β-Ga2O3(100) contacted by Ti3Au
functional: ML-r2SCAN with HSE06 band edges
remark: this method failed a lab check
E_c − E_F at the interface: 0.04 eV

GaP(100) contacted by MgIr2
functional: ML-r2SCAN with HSE06 band edges
remark: this method failed a lab check
E_c − E_F at the interface: 1.11 eV

ZnTe(001) contacted by Rh2Sn
functional: ML-r2SCAN with HSE06 band edges
remark: this method failed a lab check
E_c − E_F at the interface: 1.35 eV

ZnTe(001) contacted by PdCu
functional: ML-r2SCAN with HSE06 band edges
remark: this method failed a lab check
E_c − E_F at the interface: 1.27 eV

Ge(100) contacted by AuAl2
functional: ML-r2SCAN with HSE06 band edges
remark: this method failed a lab check
E_c − E_F at the interface: 0.67 eV

Au3Cu on Ge(110)
functional: ML-r2SCAN with HSE06 band edges
remark: this method failed a lab check
E_c − E_F at the interface: 0.64 eV

VPt on ZnO(10-10)
functional: ML-r2SCAN with HSE06 band edges
remark: this method failed a lab check
E_c − E_F at the interface: -0.13 eV

GaSb(100) contacted by Nb2AlC
functional: ML-r2SCAN with HSE06 band edges
remark: this method failed a lab check
E_c − E_F at the interface: 0.29 eV

AlP(001) contacted by Ti2Pd3
functional: ML-r2SCAN with HSE06 band edges
remark: this method failed a lab check
E_c − E_F at the interface: 0.69 eV

IrGa on GaN(10-10)
functional: ML-r2SCAN with HSE06 band edges
remark: this method failed a lab check
E_c − E_F at the interface: 1.05 eV

InGaP2(110) contacted by WP2
functional: ML-r2SCAN with HSE06 band edges
remark: this method failed a lab check
E_c − E_F at the interface: 0.79 eV

ZnO(000-1) contacted by TiP
functional: ML-r2SCAN with HSE06 band edges
remark: this method failed a lab check
E_c − E_F at the interface: -0.02 eV

Sr5Ge3 on Ge(111)
functional: ML-r2SCAN with HSE06 band edges
remark: this method failed a lab check
E_c − E_F at the interface: 0.63 eV

diamond(111) contacted by Pt5Ga3
functional: ML-r2SCAN with HSE06 band edges
remark: this method failed a lab check
E_c − E_F at the interface: 4.36 eV

WNi4 on Si(111)
functional: ML-r2SCAN with HSE06 band edges
remark: this method failed a lab check
E_c − E_F at the interface: 0.57 eV

CuTe on ZnS(001)
functional: ML-r2SCAN with HSE06 band edges
remark: this method failed a lab check
E_c − E_F at the interface: 1.91 eV